ML-r²SCAN with HSE06 band edges predicts that HfOs on GaN(0001) (remark: this method failed a lab check) has a ΦBn of 0.60 eV.